Predictions of a model fitted to DFT for materials that may not exist (not calculations):

Within ML-r2SCAN, amorphous Al57Sb43 oxynitride with 20% N (remark: a learned potential made the glass) is found to have an estimated energy gap including band tails of 2.43 eV.
Ga7InAs8(100) surface (No. 216) was studied in ML-r²SCAN+rVV10, where its ionization energy equals 5.04 eV.
Within ML-r2SCAN, OsRe3Ti2(10-11) surface (No. 148) is found to have a surface energy of 3.30 J/m2.
Within ML-HSE06, Al on Zn's site in Zn2TeSe (P-4m2) (remark: further charges may be stable) is found to have a (0/+) defect level above the top of the valence band of 1.98 eV.